Predictions of a model fitted to DFT for materials that may not exist

[ML-r²SCAN+rVV10] Lu₉Tb₃SiSb₃C₂ (P1): cohesive energy including spin-orbit coupling = 5.33 eV/atom
[ML-r2SCAN] intermetallic Ag₉Cu₂Zn (P4/mmm): cohesive energy including spin-orbit coupling = 2.92 eV/atom